Formula  Functional  Interface energy [J/m²]
Sr on top of ZnS(001)  ML-DFT (r2SCAN)  -4.4
HfGa₂ on top of c-BN(110)  ML-DFT (r2SCAN)  3.1
V₂Ga₅ on top of H-terminated diamond(111)  ML-DFT (r2SCAN)  0.4
CrB on top of AlP(001)  ML-DFT (r2SCAN)  2.2
Nb2Se3 on CdSe(000-1)  ML-DFT (r2SCAN)  0.6
VPt on top of AlN(101̄0)  ML-DFT (r2SCAN)  2.3
Hf₅Si₃ on top of ZnTe(110)  ML-DFT (r2SCAN)  0.9
Lu₃Si₅ on top of β-Ga₂O₃(100)  ML-DFT (r2SCAN)  -4.0